Machine-learning estimates, not calculations

{"compound": "α-quartz SiO2", "system": "complex of a B dopant on a Si site and a Ba dopant on a Si site", "method": "ML-estimated HSE06 hybrid DFT", "E_bind (positive = bound) for B_{Si} (q = -1) + Ba_{Si} (q = -2) → (B_{Si}-Ba_{Si}) (q = -3) [eV]": -0.95}
{"compound": "wurtzite AlN", "system": "complex of a P dopant on a N site and an Y dopant on an Al site", "method": "surrogate HSE06 hybrid DFT", "E_bind (positive = bound) for P_{N} (q = +3) + Y_{Al} (q = +1) + h⁺ → (P_{N}-Y_{Al}) (q = +5) [eV]": 1.2}
{"compound": "beta-Si3N4", "space_group": "P6_3/m, hexagonal", "system": "complex of a C dopant on a N site and a Zr dopant on a Si site", "method": "surrogate HSE06 hybrid DFT", "E_bind (positive = bound) for C_{N} (q = +1) + Zr_{Si} (q = 0) → (C_{N}-Zr_{Si}) (q = +1) [eV]": -0.3}
{"compound": "beta-Ga2O3", "system": "complex of a C dopant on a Ga site and a Mg dopant on a Ga site", "method": "surrogate HSE06 hybrid DFT", "E_bind (positive = bound) for C_{Ga} (q = +2) + Mg_{Ga} (q = 0) → (C_{Ga}-Mg_{Ga}) (q = +2) [eV]": 0.72}
{"compound": "zinc-blende SiGe", "space_group": "F-43m", "system": "As on Ge's site next to interstitial C, an ordered alloy", "method": "surrogate HSE06 hybrid DFT", "E_bind (positive = bound) for As_{Ge} (q = +1) + C_{i} (q = -2) → (As_{Ge}-C_{i}) (q = -1) [eV]": 1.12}
{"compound": "cubic Sc2O3", "space_group": "Ia-3", "system": "Ga on Sc's site next to interstitial vanadium (V, which isn't a vacancy)", "method": "ML-predicted HSE06 hybrid DFT", "E_bind (positive = bound) for EF at the CBM [eV]": 0.68}
{"compound": "diamond cubic Si", "system": "complex of a Si vacancy and interstitial Fe", "method": "ML-predicted HSE06 hybrid DFT", "E_bind (positive = bound) for V_{Si} (q = 0) + Fe_{i} (q = +1) → (V_{Si}-Fe_{i}) (q = +1) [eV]": 1.51}
{"compound": "HfZrO4", "space_group": "Pc", "system": "Be on Hf's site next to Ca on Hf's site, an ordered alloy", "method": "estimated HSE06 hybrid DFT", "E_bind (positive = bound) for EF at midgap [eV]": -0.27}
{"compound": "cubic ZnSe", "system": "complex of a F dopant on a Se site and a N dopant on a Se site", "method": "estimated HSE06 hybrid DFT", "E_bind (positive = bound) for EF at midgap [eV]": 0.53}
{"compound": "antiferrodistortive SrTiO3", "system": "complex of a Mg dopant on a Ti site and interstitial C", "method": "ML-HSE06 hybrid DFT", "E_bind (positive = bound) for EF at the CBM [eV]": 0.05}
{"compound": "diamond (C)", "system": "complex of a native C interstitial and interstitial Na", "method": "ML-predicted HSE06 hybrid DFT", "E_bind (positive = bound) for neutral pair from neutral constituents [eV]": 4.29}
{"compound": "hexagonal La2O3", "space_group": "P-3m1", "system": "As on La's site next to Sb on La's site", "method": "surrogate HSE06 hybrid DFT", "E_bind (positive = bound) for As_{La} (q = 0) + Sb_{La} (q = +2) → (As_{La}-Sb_{La}) (q = +2) [eV]": 0.59}